Estimated by a model fitted to DFT

Q: What does surrogate hybrid DFT (HSE06) give for zirconium-site lithium paired with oxygen-site sulfur in m-ZrO2 (remark: shallow levels aren't counted)?
A: The E(+/-) - E_VBM is 2.46 eV.

Task: estimate the estimated hybrid DFT (HSE06) result for interstitial F next to interstitial N in alpha-Al2O3 (space group R-3c) (remark: shallow levels aren't counted).
Answer: E(2+/+) - E_VBM 1.3 eV

Q: What does surrogate hybrid DFT (HSE06) give for a substitutional barium dopant paired with a substitutional selenium dopant in diamond cubic Si (remark: shallow levels aren't counted)?
A: The E(2+/+) - E_VBM is 0.22 eV.

Q: What does estimated hybrid DFT (HSE06) give for boron-site molybdenum paired with a cobalt interstitial defect in c-BAs (remark: shallow levels aren't counted)?
A: The E(2+/+) - E_VBM is 0.46 eV.

Q: What does surrogate hybrid DFT (HSE06) give for gallium-site manganese paired with gallium-site zinc in α-GaN (remark: shallow levels aren't counted)?
A: The E(0/-) - E_VBM is 1.33 eV.

Q: What does surrogate hybrid DFT (HSE06) give for tungsten-site boron paired with tungsten-site magnesium in 2H-WS2 (remark: shallow levels aren't counted)?
A: The E(2-/3-) - E_VBM is 1.2 eV.

Q: What does ML-predicted hybrid DFT (HSE06) give for oxygen-site nitrogen paired with a vacant oxygen site in baddeleyite-type HfO2 (remark: shallow levels aren't counted)?
A: The E(+/0) - E_VBM is 4.04 eV.

Q: What does ML-predicted hybrid DFT (HSE06) give for Hf on La's site next to interstitial N in hexagonal La2O3 (space group P-3m1) (remark: shallow levels aren't counted)?
A: The E(-/2-) - E_VBM is 4.96 eV.

Q: What does ML-hybrid DFT (HSE06) give for nitrogen-site oxygen paired with a cobalt interstitial defect in h-BN (space group P63/mmc) (remark: shallow levels aren't counted)?
A: The E(2+/+) - E_VBM is 2.17 eV.

Task: estimate the ML-estimated hybrid DFT (HSE06) result for hafnium-site lithium paired with zirconium-site magnesium in ordered Hf0.5Zr0.5O2 (space group Pc) (chemically ordered alloy) (remark: shallow levels aren't counted).
Answer: E(3-/5-) - E_VBM 2.13 eV

Q: What does surrogate hybrid DFT (HSE06) give for silicon-site calcium paired with silicon-site hafnium in beta-Si3N4 (space group P63/m) (remark: shallow levels aren't counted)?
A: The E(-/2-) - E_VBM is 1.95 eV.

Task: estimate the ML-hybrid DFT (HSE06) result for carbon-site germanium paired with a vacant silicon site in 4H-SiC (remark: shallow levels aren't counted).
Answer: E(0/-) - E_VBM 1.51 eV